Within ML-r²SCAN, amorphous ZrO2 with a LuTa overlayer (remark: a learned potential made the glass; this method failed a lab check) is found to have a metal gate effective work function of 3.6 eV.